# Learned estimates of DFT results for materials that may not exist (not simulated directly)

Hg4Pd3 (I4/mmm), (001) surface
functional: ML-BEEF-vdW, on RPBE's structures
BEEF-vdW hydrogen adsorption energy E_ads: 0.40 eV